K2GeO3 [P-1], O on Ge's site, in the growth that favours it most | ML-r²SCAN+rVV10 with HSE06 band edges (remark: further charges may be stable) | midgap formation energy: 3.50 eV
Y3Al5O12 [Ia-3d, no. 230], Cl-for-O substitution, in the growth that favours it most | ML-r²SCAN with HSE06 band edges (remark: further charges may be stable) | midgap formation energy: 1.29 eV
GaAl2Sb3 [Cc, no. 9], Sb-on-Ga antisite, in the growth that favours it most | ML-r²SCAN+rVV10 with HSE06 band edges (remark: further charges may be stable) | midgap formation energy: 1.76 eV
Sn16Ge24Te5Se35 [P-1, no. 2], Te self-interstitial, in the growth that favours it most | ML-r²SCAN+rVV10 with HSE06 band edges (remark: further charges may be stable) | midgap formation energy: 1.80 eV
ErBi2PO7 [P21/c, no. 14], O-site vacancy, in the growth that favours it most | ML-r²SCAN with HSE06 band edges (remark: further charges may be stable) | midgap formation energy: 1.08 eV
La2W2O9 [P-1], interstitial Ge | an ML model of the study of a defect (r²SCAN, against HSE06's band edges) (remark: further charges may be stable) | energy of formation of the defect with the Fermi energy at the gap centre, in the growth limit that favours it: -0.78 eV
KPb4(AsO4)3 [P63, no. 173], N-for-O substitution, in the growth that favours it most | ML-r²SCAN with HSE06 band edges (remark: further charges may be stable) | midgap formation energy: 2.84 eV
HfO2 [P21/c, no. 14], Nb-for-Hf substitution, in the growth that favours it most | ML-r²SCAN with HSE06 band edges (remark: further charges may be stable) | midgap formation energy: 0.23 eV
SrY2IrO6 [P21/c, no. 14], Y-on-O antisite, in the growth that favours it most | ML-r²SCAN with HSE06 band edges (remark: further charges may be stable) | midgap formation energy: 5.58 eV
Ba2HfO4 [I4/mmm, no. 139], Al-for-Hf substitution, in the growth that favours it most | ML-r²SCAN with HSE06 band edges (remark: further charges may be stable) | midgap formation energy: 0.14 eV
SrCa4O5 [C2/m], Ce on Ca's site, in the growth that favours it most | ML-r²SCAN with HSE06 band edges (remark: further charges may be stable) | midgap formation energy: -1.25 eV
BiScO3 [C2/c], Mn on Bi's site, in the growth that favours it most | ML-r²SCAN with HSE06 band edges (remark: further charges may be stable) | midgap formation energy: 1.27 eV
BaSF6 [C2, no. 5], H interstitial defect, in the growth that favours it most | ML-r²SCAN with HSE06 band edges (remark: further charges may be stable) | midgap formation energy: 1.30 eV
ZrSnO3 [P21/c, no. 14], N-for-O substitution | an ML model of the study of a defect (r²SCAN+rVV10, against HSE06's band edges) (remark: further charges may be stable) | energy of formation of the defect with the Fermi energy at the gap centre, in the growth limit that favours it: 1.56 eV
BeCdSi2As4 [I-4, no. 82], Ni-for-Si substitution, in the growth that favours it most | ML-r²SCAN+rVV10 with HSE06 band edges (remark: further charges may be stable) | midgap formation energy: 1.36 eV
KAgO [Ima2, no. 46], Ag-on-K antisite, in the growth that favours it most | ML-r²SCAN with HSE06 band edges (remark: further charges may be stable) | midgap formation energy: 0.70 eV